Learned estimates of DFT results:

ML-DFT (r2SCAN) predicts that HfNiRhIr (space group #47) has an elastic shear modulus of 121 GPa.
ML-hybrid DFT (HSE06) predicts that antimony substituting for selenium (Sb_{Se}) in Bi4(P2Se6)3 (space group #2) (remark: further charges may be stable) has a trap level Et − Ev (0/-1) of 0.86 eV.